Estimates for ideal, clean interfaces

We ran ML-estimated r2SCAN+rVV10 on Cmcm NbB(010) on Fm-3m HfN(100) and found that its separation work is 5.53 J m-2.
We ran ML-estimated r2SCAN+rVV10 on hexagonal Sr(0001)/orthorhombic K<sub>2</sub>SO<sub>4</sub>(001) (remark: this method failed a lab check: work of separation) and found that its separation work is 0.4 J m-2.
We ran ML-estimated r2SCAN+rVV10 on Pnma SrCaSn(100) on P-31m SrSb2O6(11-20) and found that its separation work is 1.98 J m-2.
When cubic ScAl<sub>3</sub>(110)/rhombohedral RbHoO<sub>2</sub>(0001) is calculated with ML-estimated r2SCAN+rVV10 (remark: this method failed a lab check: work of separation), the separation work is 0.34 J m-2.
When Au(111) bonded to berlinite-type GaPO<sub>4</sub>(01−12) is calculated with ML-estimated r2SCAN+rVV10 (remark: this method failed a lab check: a work of adhesion's change between two substrates), the ideal work of separation (W<sub>sep</sub>) is 0.36 J m-2.
We ran ML-estimated r2SCAN+rVV10 on I4/mmm WSi2(101) on P4/mmm NbIr(100) and found that its separation work is 4.69 J m-2.
We ran ML-estimated r2SCAN+rVV10 on cubic LuS(100)/cubic NaCl(110) (remark: this method failed a lab check: work of separation) and found that its separation work is 0.52 J m-2.
We ran ML-estimated r2SCAN+rVV10 on CsCl-type YbPd(110)/tetragonal AgInSe<sub>2</sub>(110) (remark: this method failed a lab check: work of separation) and found that its separation work is 1.71 J m-2.
When B3 AlSb(100)/tetragonal Sr<sub>3</sub>Ti<sub>2</sub>O<sub>7</sub>(001) is calculated with ML-estimated r2SCAN+rVV10, the separation work is 1.08 J m-2.
We ran ML-estimated r2SCAN+rVV10 on Fm-3m Pt(110) on P21/m Ta2Se3(10-1) and found that its separation work is 1.84 J m-2.
When Pnnm RuSb2(010) on Pbcn AlTaO4(010) is calculated with ML-estimated r2SCAN+rVV10, the separation work is 0.4 J m-2.
When cubic TiN(100)/fcc Cu(100) is calculated with ML-estimated r2SCAN+rVV10, the separation work is 1.76 J m-2.
When body-centered cubic Na(110)/trigonal MgBe<sub>2</sub>N<sub>2</sub>(0001) is calculated with ML-estimated r2SCAN+rVV10 (remark: this method failed a lab check: work of separation), the separation work is 0.28 J m-2.
We ran ML-estimated r2SCAN+rVV10 on orthorhombic Mo<sub>2</sub>C(010)/cubic TbHg(110) and found that its separation work is 3.32 J m-2.
When trigonal Cs<sub>2</sub>PtC<sub>2</sub>(10-10)/trigonal Sm<sub>2</sub>O<sub>2</sub>S(01-11) is calculated with ML-estimated r2SCAN+rVV10, the separation work is 0.22 J m-2.
When Fm-3m Cu(100) on P6/mmm AlB2(10-11) is calculated with ML-estimated r2SCAN+rVV10, the separation work is 2.91 J m-2.
When Pnma TiB(001) on R-3m CuGaO2(01-12) is calculated with ML-estimated r2SCAN+rVV10 (remark: this method failed a lab check: work of separation), the separation work is 3.13 J m-2.
We ran ML-estimated r2SCAN+rVV10 on cubic HoTl(111)/CsCl-type YAg(111) and found that its separation work is 2.62 J m-2.
We ran ML-estimated r2SCAN+rVV10 on orthorhombic Ag<sub>2</sub>GeO<sub>3</sub>(001)/tetragonal CaO<sub>2</sub>(001) and found that its separation work is 0.84 J m-2.
We ran ML-estimated r2SCAN+rVV10 on Fd-3m C(111) on R-3m RbErO2(0001) and found that its separation work is 0.48 J m-2.
We ran ML-estimated r2SCAN+rVV10 on hexagonal La(0001)/tetragonal TaRu(111) and found that its separation work is 3.71 J m-2.
When P42/mnm MoO2(001) on P-3m1 Co2AlSi2(11-20) is calculated with ML-estimated r2SCAN+rVV10, the separation work is 1.98 J m-2.
We ran ML-estimated r2SCAN+rVV10 on rhombohedral PdCoO<sub>2</sub>(01-12)/tetragonal Sn(100) and found that its separation work is 1.55 J m-2.
We ran ML-estimated r2SCAN+rVV10 on cubic Fe(111)/hexagonal Hf<sub>5</sub>Si<sub>3</sub>(0001) and found that its separation work is 3.9 J m-2.
When cubic Ba<sub>3</sub>SnO(100)/hexagonal Mg(0001) is calculated with ML-estimated r2SCAN+rVV10, the separation work is 1.02 J m-2.
We ran ML-estimated r2SCAN+rVV10 on K(110) bonded to rutile-type OsO<sub>2</sub>(101) (remark: this method has passed no lab check, and failed one on pairs that react) and found that its ideal work of separation (W<sub>sep</sub>) is 1.16 J m-2.
We ran ML-estimated r2SCAN+rVV10 on orthorhombic CaTiO<sub>3</sub>(010)/rhombohedral RbLaO<sub>2</sub>(10-14) and found that its separation work is 2.3 J m-2.
We ran ML-estimated r2SCAN+rVV10 on Pm-3m LuMg(100) on P63/mmc Cd(0001) and found that its separation work is 2.17 J m-2.
When antifluorite K<sub>2</sub>Te(110)/orthorhombic Bi<sub>2</sub>S<sub>3</sub>(100) is calculated with ML-estimated r2SCAN+rVV10, the separation work is 0.36 J m-2.
When P63/mmc Ti2GaN(0001) on Pnma CuSbS2(001) is calculated with ML-estimated r2SCAN+rVV10 (remark: this method failed a lab check: work of separation), the separation work is 3.72 J m-2.
We ran ML-estimated r2SCAN+rVV10 on orthorhombic Pd<sub>3</sub>S(001)/rhombohedral InF<sub>3</sub>(10-14) (remark: this method failed a lab check: work of separation) and found that its separation work is 1.15 J m-2.
When Rh(001) bonded to rock salt-type NbC(110) is calculated with ML-estimated r2SCAN+rVV10 (remark: this method has passed no lab check, and failed one on pairs that react), the ideal work of separation (W<sub>sep</sub>) is 5.14 J m-2.